Approximate values from a learned model for materials that may not exist.

Task: estimate the ML-r2SCAN+rVV10 with HSE06 band edges result for Pnma TiSi(001) on P-421m AgYTe2(101) (remark: this method failed a lab check).
Answer: electron barrier 0.57 eV

Task: estimate the ML-DFT (r2SCAN) result for SiO₂/HfO₂ (amorphous, oxide dipole layer with Tc/Ba = 75/25) (remark: a learned potential made the glass; this method failed a lab check; the HfO2 is largely crystalline).
Answer: threshold shift -0.649 V